Task: estimate the ML-r2SCAN meta-GGA result for the (201) surface of Dy3NiPd (space group C2/m).
Answer: γ_surf 1.1 J m⁻²

Task: estimate the ML-RPBE result for the (21-30) surface of PtSn (space group P63/mmc).
Answer: γ_surf 0.8 J m⁻²

Q: What does ML-r2SCAN+rVV10 give for the (120) surface of Ag2Br3Cl (space group Pm)?
A: The γ_surf is 0.2 J m⁻².

Task: estimate the ML-r2SCAN+rVV10 result for the (013) surface of NbV12Mo3C8 (space group Imma).
Answer: γ_surf 3.2 J m⁻²